Estimates, from a fitted model

# ML-estimated fundamental band gap [electron-volts]; ML-estimated enthalpy of formation [eV/atom]
Cu0.27Li0.73LaO2, 3.2 -2.97
K2MgGe3Se8, 2.2 -0.79
NaNdSe2, 2.8 -1.90
Sb4(OS)3, 2.2 -0.86
HfTeO, 1.2 -2.34
Y2ZnSe4, 1.8 -1.76
TiO1.6S0.4, 1.7 -2.89
Cd2ZnS3, 2.7 -0.85
Ba3V0.96P2.04ClO10, 3.0 -3.02
Pb0.82Ge0.18S, 1.4 -0.47
ZnAs1.5P0.5, 1.2 -0.27
CuBiBrO2, 1.6 -1.04
PtSeS, 0.9 -0.38
CsK2SbF6, 5.2 -2.76
GeO3.84S0.16Zn2, 4.5 -1.91
RbF0.04I0.96, 5.9 -1.73
Na4Te3PbCl12, 2.5 -1.26
MnAg2SnSe4, 1.3 -0.42
Ba6Sc2Ga4O15, 4.7 -3.01
Zn2NCl0.95Cs0.05, 3.2 -0.75
NaCrCd3Ga6S14, 2.6 -0.93
Ir14C6H12S3, 1.8 -0.05
PrHo3Te6, 0.74 -1.60
BiCeOS0.5Se1.5, 0.34 -1.82
Sb7BiO19, 3.4 -1.51
LiMgP0.69V0.31O4, 3.6 -2.77
Cu1.97Cd0.03O, 2.3 -0.59
CsGdZnO3, 4.6 -2.59
BaDy2Se4, 2.2 -2.21
Y3AgGeSe7, 1.9 -1.45
Ba2.96Sr0.04Er2P4S16, 3.3 -1.38
Ca2ZnCl2O2, 4.2 -2.68